Estimated by a model fitted to DFT

Cmmm Nb5B6(010) on Immm Na2PtO2(010) was studied in estimated r2SCAN+rVV10 (remark: this method failed a lab check: work of separation), where its interfacial work of separation equals 2.66 J/m2.

Within estimated r2SCAN+rVV10, a Cd (10-10) (P63/mmc)/MgF2 (100) (P42/mnm) stack (remark: this method failed a lab check: work of separation) is found to have an interfacial work of separation of 0.31 J/m2.

P-3m1 Ag2F(10-10) on F-43m BeTe(110) was studied in estimated r2SCAN+rVV10 (remark: this method failed a lab check: work of separation), where its interfacial work of separation equals 1.78 J/m2.

a LaH2 (111) (Fm-3m)/Cu (110) (Fm-3m) stack was studied in estimated r2SCAN+rVV10, where its interfacial work of separation equals 2.24 J/m2.

a WC (10-10) (P-6m2)/AgAlSe2 (110) (I-42d) stack was studied in estimated r2SCAN+rVV10 (remark: this method failed a lab check: work of separation), where its interfacial work of separation equals 1.17 J/m2.

a LaSb (100) (Fm-3m)/CsHgF3 (100) (Pm-3m) stack was studied in estimated r2SCAN+rVV10 (remark: this method failed a lab check: work of separation), where its interfacial work of separation equals 2.25 J/m2.

Pm-3m TiIr3(100) on Fddd RuAl2(111) was studied in estimated r2SCAN+rVV10 (remark: this method failed a lab check: work of separation), where its interfacial work of separation equals 4.49 J/m2.

Within estimated r2SCAN+rVV10, P63/mmc Lu(10-11) on F-43m BeSe(110) (remark: this method failed a lab check: work of separation) is found to have an interfacial work of separation of 1.44 J/m2.

a Pt (100) (Fm-3m)/Hf5Te4 (110) (I4/m) stack was studied in estimated r2SCAN+rVV10, where its interfacial work of separation equals 3.11 J/m2.

Within estimated r2SCAN+rVV10, a ScAl3 (110) (Pm-3m)/V3Sb (110) (Pm-3n) stack is found to have an interfacial work of separation of 4.58 J/m2.

Within estimated r2SCAN+rVV10, a VN (100) (Fm-3m)/MgGeO3 (110) (C2/c) stack (remark: this method failed a lab check: work of separation) is found to have an interfacial work of separation of 0.82 J/m2.

Within estimated r2SCAN+rVV10, an AlB2 (0001) (P6/mmm)/PrH2 (111) (Fm-3m) stack is found to have an interfacial work of separation of 2.36 J/m2.